None of the values below was calculated or measured; each is a machine-learned estimate of what the named method would yield. Some random noise has been added.

Note on Pd on Sn's site next to Re on Sn's site in tetragonal SnO: binding energy Eb (positive means attraction) for neutral pair from neutral constituents with ML-estimated HSE06 is 1.0 eV.
For O-site Te neighboring a vacant Mg site in MgO, the pairing energy (neutral defects, positive means attraction) at the ML-estimated HSE06 level of theory is 2.1 eV.
For Ag_i–Sr_In in InGaZnO4 (P2/m, no. 10, ordered arrangement of the alloy atoms), we find the ML-estimated HSE06 binding energy Eb (positive means attraction) for neutral pair from neutral constituents to be 2.90 eV.
The association energy for neutral pair from neutral constituents (energy released on pairing) that ML-estimated HSE06 assigns to P-site O complexed with P-site S (O_{P}–S_{P}) in zinc blende GaP is 0.5 eV.
For the Bi_{N}-C_{Ga} associate in alpha-GaN, the binding energy (positive if they attract) (between neutral defects) at the ML-estimated HSE06 level of theory is about 2.10 eV.
Applied to the V_O-Fe_Ge complex in quartz-type GeO2, ML-estimated HSE06 gives the binding energy (positive if they attract) (between neutral defects) as about 2.72 eV.
We consider 1L MoTe₂ with one F atom in place of a host Mo atom sitting right next to an added Au atom on top of the layer (remark: all defects neutral), for which the ML-estimated HSE06 pair binding energy is 3.31 eV.
Estimated binding energy (neutral defects, isolated defects minus complex) for the W–Te complex (W_{i}–Te_{S}) in zincblende SZn (ML-estimated HSE06): 0.5 eV.
